{"compound": "MoCrAs2", "space_group": "Pmn21", "system": "(010) surface", "method": "an ML model of the study of adsorption in HSE06 (starting from r²SCAN's structures)", "HSE06 adsorption energy of CO [eV]": -1.63}
{"compound": "Ca2Ni12P7", "space_group": "P-6", "system": "(12-31) surface", "method": "ML-RPBE", "adsorption energy of atomic hydrogen at the GGA-RPBE level [eV]": -0.49}
{"compound": "W2Fe7Ge3 (11-20)", "space_group": "P-3m1", "method": "ML-RPBE", "adsorption energy of atomic nitrogen at the GGA-RPBE level [eV]": -1.13}
{"compound": "ScMgRh4Ga2 (113)", "space_group": "P4/mmm", "method": "ML-RPBE", "adsorption energy of OH calculated with the RPBE functional [eV]": -0.77}
{"compound": "Lu2S3", "space_group": "R-3c", "system": "(10-14) surface", "method": "an ML model of the study of adsorption in HSE06 (starting from r²SCAN's structures)", "hybrid-DFT (HSE06) adsorption energy for *S [eV]": 0.44}
{"compound": "Cu2ZrSb3 (201)", "space_group": "C2/m", "method": "ML-RPBE", "adsorption energy of atomic hydrogen at the GGA-RPBE level [eV]": 0.22}
{"compound": "Mo2OsB2 (110)", "space_group": "Pnnm", "method": "ML-r²SCAN", "adsorption energy E_ads of N at the r2SCAN level [eV]": -1.47}
{"compound": "Nb4CH3 (10-14)", "space_group": "R-3m", "method": "ML-r²SCAN", "r2SCAN E_ad(NH3) [eV]": -1.27}
{"compound": "Cu2ZnSnS4", "space_group": "I-42m", "system": "(100) surface", "method": "an ML model of the study of adsorption in HSE06 (starting from r²SCAN+rVV10's structures)", "HSE06 adsorption energy of CO [eV]": -0.70}
{"compound": "Rh5Ag (0001)", "space_group": "P-3m1", "method": "ML-r²SCAN", "adsorption energy E_ads of H at the r2SCAN level [eV]": -0.12}
{"compound": "In8Si7S8 (11-23)", "space_group": "R-3m", "method": "an ML model of the study of adsorption in HSE06+D4 (starting from r²SCAN's structures)", "adsorption energy ΔE_S calculated with HSE06+D4 [eV]": -0.93}
{"compound": "Mg7Sc9Be4B2N14 (10-10)", "space_group": "P6_3mc", "method": "an ML model of the study of adsorption in HSE06 (starting from r²SCAN's structures)", "hybrid-DFT (HSE06) adsorption energy for *H [eV]": -1.01}
{"compound": "ScCl (scandium(I) chloride)", "space_group": "R-3m", "system": "(01-18) surface", "method": "ML-RPBE", "adsorption energy of OH calculated with the RPBE functional [eV]": -1.35}
{"compound": "YPd4Cu6Li2 (001)", "space_group": "Immm", "method": "ML-RPBE", "adsorption energy of OH calculated with the RPBE functional [eV]": -1.00}
{"compound": "Cr15GeB6 (0001)", "space_group": "P-3m1", "method": "ML-r²SCAN", "adsorption energy E_ads of H at the r2SCAN level [eV]": -0.99}
{"compound": "SrNb2O6 (strontium metaniobate)", "space_group": "P4/mmm", "system": "(100) surface", "method": "an ML model of the study of adsorption in HSE06+D4 (starting from r²SCAN's structures)", "adsorption energy ΔE_H calculated with HSE06+D4 [eV]": 0.01}
{"compound": "MgSiSb2", "space_group": "I4mm", "system": "(110) surface", "method": "an ML model of the study of adsorption in HSE06+D4 (starting from r²SCAN+rVV10's structures)", "CO adsorption energy (HSE06+D4) [eV]": -0.63}
{"compound": "Sc3B4O (10-11)", "space_group": "P-6m2", "method": "ML-RPBE", "adsorption energy of atomic hydrogen at the GGA-RPBE level [eV]": -1.01}
{"compound": "Ba3Ge2 (110)", "space_group": "P4/mbm", "method": "ML-RPBE", "adsorption energy of atomic hydrogen at the GGA-RPBE level [eV]": -0.41}
{"compound": "Hf3Nb3Mo3C8", "space_group": "P31m", "system": "(11-22) surface", "method": "ML-RPBE", "adsorption energy of CO calculated with the RPBE functional [eV]": -1.51}
{"compound": "W2GaGe (011)", "space_group": "P2_1/m", "method": "ML-RPBE", "adsorption energy of atomic hydrogen at the GGA-RPBE level [eV]": -0.53}
{"compound": "GeB5As4 (001)", "space_group": "I-4", "method": "an ML model of the study of adsorption in HSE06 (starting from r²SCAN+rVV10's structures)", "hybrid-DFT (HSE06) adsorption energy for *O [eV]": -0.41}
{"compound": "Sc2ZrN3 (10-12)", "space_group": "P-3m1", "method": "an ML model of the study of adsorption in HSE06+D4 (starting from r²SCAN's structures)", "adsorption energy ΔE_S calculated with HSE06+D4 [eV]": -1.30}
{"compound": "Ba6InGa2 (130)", "space_group": "Immm", "method": "ML-RPBE", "adsorption energy of atomic hydrogen at the GGA-RPBE level [eV]": -0.54}